Formula	Theory	Result
R-3m Bi4Te3(10-14) on Fd-3m C(111), fit 4	ML-r2SCAN+rVV10 with HSE06 band edges	valence band step from C to Bi4Te3 1.3 eV
Sr2NBr(10-11)/CaO(100) interface	ML-r2SCAN+rVV10 with HSE06 band edges	valence band step from CaO to Sr2NBr 1.1 eV
BaNiO3(10-10)/BAs(111)A interface, coincidence cell 2	ML-r2SCAN+rVV10 with HSE06 band edges	valence band step from BAs to BaNiO3 -2.1 eV
Fm-3m Na2S(111) on P3221 SiO2(10-11), fit 2	ML-r2SCAN+rVV10 with HSE06 band edges	valence band step from SiO2 to Na2S 4.1 eV
Fd-3m ZnFe2O4(100) on I-42d AgAlS2(101)	ML-r2SCAN+rVV10 with HSE06 band edges	valence band step from AgAlS2 to ZnFe2O4 -1.0 eV
I4mm BaSrTi2O6(100) [perovskite (110)] on P-3m1 AgScSe2(10-10), fit 3	ML-r2SCAN+rVV10 with HSE06 band edges	valence band step from AgScSe2 to BaSrTi2O6 -2.8 eV
Ba2ZnN2(110)/SnO2(001) [P4_2/nmc] interface	ML-r2SCAN+rVV10 with HSE06 band edges	valence band step from SnO2 to Ba2ZnN2 3.0 eV
BP(110)/TlInSe2(110) interface	ML-r2SCAN+rVV10 with HSE06 band edges	valence band step from TlInSe2 to BP -0.5 eV
As2Te3(001)/SrTiO3(110) interface	ML-r2SCAN+rVV10 with HSE06 band edges	valence band step from SrTiO3 to As2Te3 2.4 eV
P21/c LaTaO4(001) on R-3 CrCl3(0001)	ML-r2SCAN+rVV10 with HSE06 band edges	valence band step from CrCl3 to LaTaO4 1.5 eV
Sb2AsS2(20-1)/AlGaAs2(100) [zincblende (110)] interface	ML-r2SCAN+rVV10 with HSE06 band edges	valence band step from AlGaAs2 to Sb2AsS2 0.7 eV
R-3m GeSb2Te4(0001) on P-3m1 PtS2(0001)	ML-r2SCAN+rVV10 with HSE06 band edges	valence band step from PtS2 to GeSb2Te4 0.9 eV
SiO2(110) [I-42d]/In2Se3(10-10) interface	ML-r2SCAN+rVV10 with HSE06 band edges	valence band step from In2Se3 to SiO2 -3.2 eV
CdF2(111)/cubic CsPbBr3(110) interface, coincidence cell 2	ML-r2SCAN+rVV10 with HSE06 band edges	valence band step from CsPbBr3 to CdF2 -4.4 eV
SrCl2(110)/Ba4Ta2O9(10-10) interface, coincidence cell 2	ML-r2SCAN+rVV10 with HSE06 band edges	valence band step from Ba4Ta2O9 to SrCl2 -1.4 eV
Fm-3m YN(100) on P63mc ZnO(0001)A	ML-r2SCAN+rVV10 with HSE06 band edges	valence band step from ZnO to YN 1.6 eV